Compound & Space group & System & Theory & Remark & Result \\
\hline
Hf$_{2}$N$_{3}$VZn & C2/m, monoclinic & (10$\bar{1}$) face & ML-PBEsol & - & E$_{vac}$ − E$_{F}$ 3.2 eV \\
junction between Sr$_{0.5}$Ba$_{0.5}$TiO$_{3}$ and NaSbO$_{3}$ on Sr$_{0.5}$Ca$_{0.5}$GeO$_{3}$(001) & - & - & an ML model of a dielectric-dependent hybrid + SOC & this method failed a lab check & valence band discontinuity ΔE$_{v}$ (positive if higher in Ba$_{0.5}$Sr$_{0.5}$TiO$_{3}$) 1.4 eV \\
bilayer NbTe$_{4}$I & - & - & ML-r2SCAN+rVV10 & this method failed a lab check & interlayer separation energy 0.28 J/m² \\
Ca$_{4}$Pd$_{11}$Sr$_{2}$Y & Cmm2, orthorhombic & - & ML-r2SCAN & - & predicted band gap 0.0 eV \\
non-crystalline Mg$_{17}$Ni$_{29}$Ti$_{54}$ & - & - & ML-r2SCAN & a learned potential made the glass & formation energy E$_{f}$ -0.1 eV per atom \\
HgSn4Br8 & C2/m & - & ML-r2SCAN+rVV10 & - & predicted band gap 2.1 eV \\
film of tetragonal TaO$_{2}$(100) on tetragonal YSi$_{2}$(001), lattice match 2 & - & - & ML-r2SCAN+rVV10 & this method failed a lab check & work of interfacial separation 1.2 J/m² \\
Li$_{2}$MnNb$_{2}$O$_{7}$ & I4/mmm, tetragonal & - & ML-HSE06 & - & predicted band gap 1.9 eV \\
SrCoP2O7 & P21/c & - & ML-r2SCAN+U & - & shear modulus G 41 GPa \\
Ge5As6P4O20 & Cm & - & ML-r2SCAN+U & - & shear modulus G 13 GPa \\
Nb$_{3}$O$_{16}$Sc$_{4}$Ta & Pmm2, orthorhombic & - & ML-HSE06, on the structure from r2SCAN & - & ion-clamped dielectric constant from the HSE06 hybrid functional 4.8 \\
InN$_{4}$Zn$_{3}$ & Pm$\bar{3}$m, cubic & In_Zn + Zn_In antisite pair, charge: 0 & ML-r2SCAN & - & formation energy of a pair of neighbouring anti-site defects -0.4 eV \\
fcc Cu(111)/trigonal Ge$_{2}$As$_{2}$Te$_{5}$(0001) & - & - & ML-r2SCAN+rVV10 with HSE06 band edges & this method failed a lab check & Schottky barrier to the conduction band 0.0 eV \\
SiSn$_{2}$Y & Cmcm, orthorhombic & - & ML-r2SCAN & - & enthalpy of formation -0.3 eV per atom \\
CrN$_{2}$Ta & P6$_{3}$/mmc, hexagonal & (10$\bar{1}$1) face & ML-r2SCAN & - & E$_{vac}$ − E$_{F}$ 4.0 eV \\
amorphous Ge33Sb23Se44 & - & - & an ML model of a learned potential & - & mass density (ρ) 5.0 g/cm3 \\
amorphous Bi51La32Si17 oxide & - & - & ML-r2SCAN+rVV10 & a learned potential made the glass & Young's modulus 54 GPa \\
Fe$_{6}$Ge$_{6}$Nb & Immm, orthorhombic & (013) face & an ML model of the study of adsorption in HSE06 (starting from r2SCAN's structures) & - & HSE06-calculated sulfur adsorption energy ΔE_S -1.8 eV \\
amorphous Al53Y30Si17 oxide & - & - & ML-r2SCAN & a learned potential made the glass & energy of formation -3.3 eV per atom \\
Tl2HgSiTe4 & I-42m & - & ML-r2SCAN+rVV10 & - & m$_{h}$ 0.5 m_e \\
Ga$_{2}$LaNiY & Cmcm, orthorhombic & (010) face & ML-RPBE & - & RPBE-calculated oxygen adsorption energy ΔE_O* -1.8 eV \\
Ca$_{3}$LiO$_{12}$P$_{3}$Zn & R$\bar{3}$, rhombohedral & (3$\bar{1}$$\bar{2}$1) face & ML-r2SCAN & - & ionization energy 6.3 eV \\
Ba4AlSbO8 & Cmmm & - & ML-r2SCAN & without LO-TO splitting & maximum zone-center phonon frequency (no LO-TO splitting) 679 cm⁻¹ \\
La$_{2}$OS$_{2}$ & C2/m, monoclinic & - & ML-r2SCAN+rVV10 & - & m$_{h}$ 1.8 m_e \\
junction between Al$_{0.8125}$In$_{0.1875}$As and InP$_{0.3125}$As$_{0.6875}$ on InP(001) & - & - & ML-HSE06 + SOC & this method failed a lab check & valence band discontinuity ΔE$_{v}$ (positive if higher in In$_{0.1875}$Al$_{0.8125}$As) -0.3 eV \\
Co$_{8}$MgZr$_{3}$ & R3m, rhombohedral & - & ML-r2SCAN & - & bulk modulus B$_{0}$ 155 GPa \\
SiTaAlO$_{x}$N$_{y}$ glass (Si:Ta:Al = 44:31:25, O:N = 88:12) & - & - & an ML model of a learned potential & - & mass density (ρ) 4.1 g/cm3 \\
AgAl$_{6}$Pd$_{2}$Pt$_{3}$Zr$_{7}$ & Pmmn, orthorhombic & - & ML-r2SCAN & - & plasma frequency 2.5 eV \\
bilayer PdGaSe & - & - & ML-r2SCAN+rVV10 & this method failed a lab check & interlayer separation energy 0.42 J/m² \\
Ba$_{3}$FO$_{12}$P$_{3}$Zn$_{2}$ & P6$_{3}$/m, hexagonal & - & ML-r2SCAN & - & enthalpy of formation -2.8 eV per atom \\
amorphous Si44Al44Sc12 oxide & - & - & ML-HSE06 & a learned potential made the glass & predicted electronic gap counting tail states 5.6 eV \\
junction between In$_{0.125}$Al$_{0.6875}$Ga$_{0.1875}$N and Ga$_{0.625}$Al$_{0.375}$N on In$_{0.375}$Al$_{0.625}$N(0001) & - & - & ML-HSE06 + SOC & this method failed a lab check & conduction band discontinuity ΔE$_{c}$ (positive if higher in Al$_{0.375}$Ga$_{0.625}$N) 0.0 eV \\